an ML model of the study of adsorption in HSE06 (starting from r2SCAN's structures) predicts that the (011) face of Rh2Au3 in Immm, No. 71 has an E_ads of CO (HSE06) of -1.83 eV.
ML-RPBE predicts that the (010) surface of CaCuSi3 in Cmmm has an E_ads(H) from RPBE of -0.40 eV.
an ML model of the study of adsorption in HSE06 (starting from r2SCAN's structures) gives the (001) face of Lu2WTa in Amm2, No. 38 an E_ads of CO (HSE06) of -3.07 eV.
an ML model of the study of adsorption in HSE06+D4 (starting from r2SCAN's structures) predicts that the (100) face of orthorhombic dysprosium indate has a ΔE_H* (HSE06+D4) of -0.46 eV.
ML-RPBE gives the (0001) surface of Sr2Ge3O8 in P-3 an E_ads(Cl) from RPBE of 0.81 eV.
ML-RPBE gives the (111) face of Cr3Mn in Pm-3m, No. 221 an E_ads(H) from RPBE of -0.68 eV.
ML-RPBE gives the (112) face of CuPt2H2 in I4/mmm, No. 139 an E_ads(H) from RPBE of -0.26 eV.
ML-RPBE gives the (11-26) face of Zn3YLa4Ca2 in R3m, No. 160 an E_ads(H) from RPBE of -0.76 eV.
ML-RPBE predicts that the (110) face of BiAu4Mg5 in P4/mmm, No. 123 has an E_ads(H) from RPBE of 0.14 eV.
an ML model of the study of adsorption in HSE06+D4 (starting from r2SCAN's structures) gives the (1-31) surface of C12H15ClN4O7 in P-1 a H2O adsorption energy (HSE06+D4) of -0.69 eV.
ML-RPBE predicts that the (010) surface of La2AlP3 in Pnma has an E_ads(H) from RPBE of 0.24 eV.
an ML model of the study of adsorption in HSE06+D4 (starting from r2SCAN's structures) predicts that the (010) face of Pt2GaSi in Cmcm, No. 63 has a CO adsorption energy (HSE06+D4) of -0.81 eV.